{"compound": "Cs4Rb2Er3In3Br18", "space_group": "C2/m", "method": "ML-r²SCAN+rVV10 shifted to the HSE06 gap", "direct-transition absorption onset at α = 1 × 10⁴ cm⁻¹ [eV]": 3.8}
{"compound": "BaV2Al4O12", "space_group": "I4/m", "system": "at 300 K", "method": "ML-r²SCAN", "percentage contribution of four-phonon processes to the scattering of heat-carrying phonons": 4.9}
{"compound": "N2Al3Br3", "space_group": "I4/mcm", "method": "ML-HSE", "estimated minimum direct energy gap [eV]": 3.8}
{"compound": "CrHfSbO6", "space_group": "P4_2nm", "method": "ML-r²SCAN+U", "energy offset ΔE to the next same-spin valence band [eV]": 0.00}
{"compound": "potassium tetrafluorobromate", "space_group": "I4/mcm", "method": "ML-r²SCAN", "me* in the ab plane [m_0]": 1.4}
{"compound": "SmPO4", "space_group": "P4", "method": "ML-r²SCAN", "optical refractive index": 1.8}
{"compound": "FeMn4O12", "space_group": "P-1", "method": "ML-r²SCAN+U", "energy offset ΔE to the next same-spin valence band [eV]": 0.09}
{"compound": "ordered Sr0.25Ca0.75NiS2O8", "space_group": "C2", "method": "ML-r²SCAN+U", "ferromagnetic stabilization energy relative to the lowest competing magnetic order [meV per magnetic atom]": -2}
{"compound": "InGa3", "space_group": "P63/mmc", "method": "ML-r²SCAN", "daylight transmittance of a 10 nm film [%]": 10}
{"compound": "C16H18ClCu3O", "space_group": "P-1", "method": "ML-r²SCAN+rVV10 shifted to the HSE06 gap", "Abbe value": 20}
{"compound": "amorphous Cu44Si56", "method": "ML-r²SCAN", "remark": "a learned potential made the glass", "bond length averaged over all bonds [Å]": 2.52}
{"compound": "Ca2PdGa6", "space_group": "C2/m", "method": "ML-r²SCAN", "R(550 nm) [%]": 65}
{"compound": "bcc Mo(110)/cubic CoGa(110)", "method": "ML-r²SCAN+rVV10", "shortest nearest-neighbor distance across the interface [Å]": 2.5}
{"compound": "C11H17N5O2", "space_group": "P-1", "method": "ML-r²SCAN+rVV10", "energy separation ΔE to the next valence band [eV]": 0.04}
{"compound": "CsScP4O12", "space_group": "P21", "method": "ML-r²SCAN shifted to the HSE06 gap", "direct absorption coefficient at 589 nm [per μm]": 0}
{"compound": "BaThAu3", "space_group": "Cmcm", "method": "ML-r²SCAN", "ε1 at 633 nm": -5}